IrNb on amorphous Al2O3 with 7 O/nm² between them by ML-r2SCAN meta-GGA (remark: a learned potential made the glass) => rigid work of separation 2.64 J m⁻²